Machine-learning estimates, not calculations

| formula | functional | remark | ideal work of separation [J/m²] |
|---|---|---|---|
| film of Cu3Sn(001) on TiIr3(100) | surrogate r²SCAN+rVV10 | - | 3.7 |
| P63/mmc Co(0001) on P4/nmm LiOH(001) | surrogate r²SCAN+rVV10 | this method failed a lab check: work of separation | 0.3 |
| film of HoRh(110) on NdGa2(10-11) | surrogate r²SCAN+rVV10 | - | 2.4 |
| film of Mo(110) on KLaO2(10-14) | surrogate r²SCAN+rVV10 | this method failed a lab check: work of separation | 1 |
| film of DyH2(111) on hexagonal MoS2(0001) | surrogate r²SCAN+rVV10 | this method failed a lab check: work of separation | 1.1 |
| I4/mmm NbGa3(001) on Pm-3n W(100) | surrogate r²SCAN+rVV10 | - | 4.7 |
| film of SrHg(110) on NiO(100) | surrogate r²SCAN+rVV10 | this method failed a lab check: work of separation | 0.9 |
| W5Si3(101) covered by W(110) | surrogate r²SCAN+rVV10 | this method has passed no lab check, and failed one on pairs that react | 5 |
| film of Ti5Te4(110) on TiO2(100) (P4_2/mnm) | surrogate r²SCAN+rVV10 | this method failed a lab check: work of separation | 0.7 |
| film of Hf2S(0001) on AlNbO4(110) | surrogate r²SCAN+rVV10 | this method failed a lab check: work of separation | 2.6 |
| film of YPt3(111) on TaTe2(20-1) | surrogate r²SCAN+rVV10 | - | 1.3 |
| film of Bi(0001) on ScB2(10-11) | surrogate r²SCAN+rVV10 | - | 1.1 |
| film of Pd3Sn(110) on TlBiTe2(10-14) | surrogate r²SCAN+rVV10 | this method failed a lab check: work of separation | 1.8 |
| film of Pt2Ge3(100) on BaBiO3(111) | surrogate r²SCAN+rVV10 | this method failed a lab check: work of separation | 1.9 |
| film of MgSb2O6(001) on BaHBr(001) | surrogate r²SCAN+rVV10 | - | 0.7 |
| film of CuRhO2(10-14) on Si(110) | surrogate r²SCAN+rVV10 | - | 3.3 |